Formula, Space group, Functional, Modulus of rigidity [GPa]
orthorhombic Zr11Hg2N8O, Imm2, ML-r2SCAN, 105
orthorhombic Na2CoSn, Cmcm, ML-r2SCAN, 15.7
orthorhombic CaSrMnS3, Pnma, ML-r2SCAN+rVV10, 29.6
BiTiSbO6, P-31c, ML-r2SCAN, 69
monoclinic BaTi4Bi2Sb2O15, P2_1, ML-r2SCAN, 42.1
Ho15Bi18As2Ir3, Imm2, ML-r2SCAN+rVV10, 32.8
Cs2Si2Se5, C2/c, ML-r2SCAN+rVV10, 6.5
triclinic Cu7Zn4Ca, P-1, ML-r2SCAN, 36.0